Estimated by a model fitted to DFT

[ML-estimated r²SCAN+rVV10] hexagonal InN (11-20)/rhombohedral CsICl2 (01-12) interface: work of separation W_sep = 0.48 J/m^2
[ML-estimated r²SCAN+rVV10] P6/mmm YGa2(0001) on Fm-3m Rb2PbCl6(111) (remark: this method failed a lab check: work of separation): work of separation W_sep = 3.49 J/m^2
[ML-estimated r²SCAN+rVV10] hexagonal ScB2 (11-20)/cubic LuRh2 (100) interface: work of separation W_sep = 4.37 J/m^2
[ML-estimated r²SCAN+rVV10] orthorhombic TaB (111)/rhombohedral AgScO2 (01-12) interface (remark: this method failed a lab check: work of separation): work of separation W_sep = 2.05 J/m^2
[ML-estimated r²SCAN+rVV10] hexagonal TaGe2 (10-11)/cubic Ag (110) interface: work of separation W_sep = 1.91 J/m^2
[ML-estimated r²SCAN+rVV10] orthorhombic ScGe (010)/cubic LaRh2 (110) interface: work of separation W_sep = 2.92 J/m^2
[ML-estimated r²SCAN+rVV10] orthorhombic CuSe2 (101)/cubic NbRuSb (110) interface (remark: this method failed a lab check: work of separation): work of separation W_sep = 2.09 J/m^2
[ML-estimated r²SCAN+rVV10] cubic LiTl (110)/cubic YPd3 (100) interface: work of separation W_sep = 2.49 J/m^2